ML estimates for materials that may not exist (not simulated directly)

When the neutral point defect V_O in CsInO2 (R-3m) (O-rich chemical potentials) is calculated with ML-r²SCAN, the defect formation enthalpy ΔHf is 4.58 eV.

When a Zr2FeRu5B2(110) slab (P4/mbm) is calculated with ML-r²SCAN, the ΔE_CO* (r2SCAN) is -2.65 eV.

We ran ML-r2SCAN+rVV10 on melt-quenched amorphous Ge42Si4Te32Se22 (remark: a learned potential made the glass) and found that its gravimetric density is 5.04 g/cm3.

When amorphous In64P18Sn12Hf6 oxide is calculated with ML-r2SCAN+rVV10 (remark: a learned potential made the glass), the energy of formation ΔEf is -2.09 eV per atom.

We ran ML-r2SCAN with HSE06 band edges on Mn on Sb's site in Sr2YSbO6 (P21/c) (remark: further charges may be stable) and found that its (0/+) donor level above the valence band is 0.93 eV.

We ran ML-r2SCAN+rVV10 on melt-quenched amorphous 34.2Al2O3-32.2MgO-21.5ZrO2-12.1SiO2 (mol%) (remark: a learned potential made the glass) and found that its gravimetric density is 3.49 g/cm3.

When Fm-3m SrF2(111) on top of F-43m ZnTe(110) is calculated with ML-r2SCAN+rVV10 with HSE06 band edges, the band offset VBM(film) − VBM(substrate) is -5.01 eV.

We ran ML-r2SCAN+U+rVV10 on the (111) surface of Fe2V4O13 (P21/c) and found that its ionisation energy is 8.00 eV.

When ZnWSiN4 (I2_12_12_1) is calculated with ML-r²SCAN, the shear modulus is 86 GPa.

When melt-quenched amorphous Si71Ni29 (ρ = 2.430 g/cm³) is calculated with ML-r2SCAN+rVV10 (remark: a learned potential made the glass), the Young's modulus E is 130 GPa.

When the point defect Sm_Cd in ordered Mg0.5Cd0.5Te0.75Se0.25 (C2) (in the growth limit that most favours this defect) is calculated with ML-r2SCAN+rVV10 with HSE06 band edges (remark: further charges may be stable), the ΔHf (EF = E_VBM + Eg/2) is 1.18 eV.

When a MnAlRuO5(100) slab (P-1) is calculated with ML-r2SCAN+U, the ionisation energy is 5.59 eV.

When Sn (I4_1/amd) is calculated with ML-r²SCAN, the average linear thermal expansivity at T = 300 K is 21.0 10⁻⁶/K.

When HfMn2Zn6S10 (P-4m2) is calculated with ML-GW (G₀W₀@r2SCAN), the predicted VBM–CBM gap is 2.93 eV.

We ran ML-r²SCAN on amorphous Hf79H21 at 1.936 g/cm³ (remark: a learned potential made the glass) and found that its static dielectric constant is 16.0.

We ran ML-r²SCAN on the interface between largely disordered LuMo and a-HfO2 (remark: a learned potential made the glass) and found that its work of separation with slabs frozen at the interface geometry is 4.22 J/m^2.

When Pm30SnN30Te (R-3) is calculated with ML-HSEsol (remark: 4f levels left out), the predicted VBM–CBM gap is 0.55 eV.

When Rb2BiSbTe4 (R-3m) is calculated with ML-r²SCAN, the hole effective mass mp* is 0.99 m0.

We ran ML-r²SCAN on Rb2SnAs2F15 (P-3m1) (remark: without LO-TO splitting) and found that its maximum zone-center phonon frequency (no LO-TO splitting) is 700 cm⁻¹.

We ran ML-r2SCAN+U on NaCuO (I4/mmm) (300 K) and found that its kL (no isotope scattering) is 5.6 W/mK.

When V3W2Tc3 (Pmmm) is calculated with ML-r²SCAN, the intraband plasma frequency is 5.67 eV.

When IrMnPt (Fdd2) is calculated with ML-r²SCAN, the bulk modulus B is 226 GPa.

When the junction between Si0.59375Ge0.28125Sn0.125 and Si, (001) orientation, at the in-plane lattice constant of Si is calculated with ML-HSE06 + SOC (remark: this method failed a lab check), the band offset CBM(second layer) − CBM(first layer) is -0.06 eV.

When oxygen vacancy hopping in Tm3AlO6 (R-3) (ion charge: -2, path: the easiest) is calculated with ML-r2SCAN+rVV10 on a learned potential's paths, the Em is 0.91 eV.